Surrogate-model predictions

monoclinic ZrO2 (P21/c), substitutional germanium impurity at the zirconium site neighboring interstitial zirconium by ML-DFT-HSE06 → pair binding energy (neutral pair from neutral constituents, energy released on pairing) 3.61 eV
alpha-Al2O3, substitutional yttrium impurity at the aluminum site neighboring chromium in an interstitial position by ML-DFT-HSE06 → pair binding energy (Fermi level at the valence band maximum, energy released on pairing) -0.16 eV
monoclinic Ga2O3, potassium in an interstitial position neighboring lithium in an interstitial position by ML-estimated DFT-HSE06 → pair binding energy (neutral pair from neutral constituents, energy released on pairing) -0.19 eV
wurtzite AlN, substitutional zinc impurity at the aluminum site neighboring a substitutional zirconium impurity at the aluminum site by ML-DFT-HSE06 → pair binding energy (Zn_Al⁻ + Zr_Al⁰ → (Zn_Al–Zr_Al)⁻, energy released on pairing) 0.18 eV
C (Fd-3m), substitutional beryllium neighboring beryllium in an interstitial position by ML-predicted DFT-HSE06 → pair binding energy (Be_C⁻ + Be_i⁺ → (Be_C–Be_i)⁰, energy released on pairing) 3.51 eV
diamond cubic Si, substitutional palladium neighboring iron in an interstitial position by estimated DFT-HSE06 → pair binding energy (Fermi level at the conduction band minimum, energy released on pairing) 0.88 eV
bixbyite In2O3, substitutional scandium impurity at the indium site neighboring nitrogen in an interstitial position by ML-predicted DFT-HSE06 → pair binding energy (neutral pair from neutral constituents, energy released on pairing) 0.41 eV
cubic GaP, substitutional fluorine impurity at the phosphorus site neighboring carbon in an interstitial position by ML-DFT-HSE06 → pair binding energy (F_P²⁺ + C_i⁰ → (F_P–C_i)²⁺, energy released on pairing) 1.65 eV
ZB GaAs, substitutional copper impurity at the gallium site neighboring a substitutional magnesium impurity at the gallium site by ML-estimated DFT-HSE06 → pair binding energy (Fermi level in the middle of the gap, energy released on pairing) -0.36 eV
wurtzite GaN (P63mc), substitutional tin impurity at the gallium site neighboring fluorine in an interstitial position by ML-DFT-HSE06 → pair binding energy (Sn_Ga⁺ + F_i⁺ → (Sn_Ga–F_i)²⁺, energy released on pairing) -0.59 eV
hexagonal La2O3, substitutional beryllium impurity at the lanthanum site neighboring a vacancy on the oxygen sublattice by ML-estimated DFT-HSE06 → pair binding energy (Be_La⁻ + V_O⁺ → (Be_La–V_O)⁰, energy released on pairing) 0.54 eV
diamond-cubic Ge, substitutional tellurium neighboring potassium in an interstitial position by estimated DFT-HSE06 → pair binding energy (Te_Ge²⁺ + K_i⁺ → (Te_Ge–K_i)³⁺, energy released on pairing) -0.5 eV
sinoite (Si2N2O), substitutional phosphorus impurity at the oxygen site neighboring copper in an interstitial position by ML-DFT-HSE06 → pair binding energy (P_O⁰ + Cu_i⁺ → (P_O–Cu_i)⁺, energy released on pairing) 0.91 eV
hafnium zirconium oxide HfZrO4 (Pc), substitutional iodine impurity at the oxygen site neighboring a substitutional yttrium impurity at the hafnium site, long-range-ordered alloy by estimated DFT-HSE06 → pair binding energy (I_O⁺ + Y_Hf⁻ → (I_O–Y_Hf)⁰, energy released on pairing) 0.39 eV
bixbyite Y2O3, substitutional tantalum impurity at the yttrium site neighboring interstitial oxygen by surrogate DFT-HSE06 → pair binding energy (Ta_Y⁺ + O_i²⁻ → (Ta_Y–O_i)⁻, energy released on pairing) 0.84 eV
4H-SiC (P63mc), substitutional bismuth impurity at the silicon site neighboring a substitutional nitrogen impurity at the silicon site by surrogate DFT-HSE06 → pair binding energy (Bi_Si⁻ + N_Si⁰ → (Bi_Si–N_Si)⁻, energy released on pairing) 0.96 eV
rhombohedral perovskite AlLaO3, substitutional calcium impurity at the lanthanum site neighboring a substitutional tin impurity at the aluminum site by ML-estimated DFT-HSE06 → pair binding energy (neutral pair from neutral constituents, energy released on pairing) 4.92 eV
indium gallium zinc oxide InGaZnO4 (P2/m), substitutional calcium impurity at the zinc site neighboring a substitutional lithium impurity at the zinc site, long-range-ordered alloy by ML-estimated DFT-HSE06 → pair binding energy (Ca_Zn⁰ + Li_Zn⁺ → (Ca_Zn–Li_Zn)⁺, energy released on pairing) 0.31 eV
2H-WSe2, substitutional carbon impurity at the tungsten site neighboring oxygen in an interstitial position by estimated DFT-HSE06 → pair binding energy (Fermi level in the middle of the gap, energy released on pairing) 0.66 eV
α-quartz GeO2 (P3121), W on Ge's site next to a vacancy of O by surrogate DFT-HSE06 → pair binding energy (neutral pair from neutral constituents, energy released on pairing) 0.59 eV
α-quartz SiO2, substitutional arsenic impurity at the silicon site neighboring nitrogen in an interstitial position by surrogate DFT-HSE06 → pair binding energy (As_Si⁺ + N_i⁺ → (As_Si–N_i)²⁺, energy released on pairing) -1.5 eV
hafnon (HfSiO4), substitutional barium impurity at the silicon site neighboring a substitutional magnesium impurity at the silicon site by ML-DFT-HSE06 → pair binding energy (neutral pair from neutral constituents, energy released on pairing) 2.18 eV
HfO2 (Pca21), P on Hf's site next to Ti on Hf's site by surrogate DFT-HSE06 → pair binding energy (P_Hf³⁻ + Ti_Hf²⁻ → (P_Hf–Ti_Hf)⁵⁻, energy released on pairing) -0.27 eV
wurtzite ZnO (P63mc), substitutional molybdenum impurity at the zinc site neighboring a substitutional silicon impurity at the zinc site by ML-estimated DFT-HSE06 → pair binding energy (Mo_Zn²⁺ + Si_Zn²⁺ → (Mo_Zn–Si_Zn)⁴⁺, energy released on pairing) -1.79 eV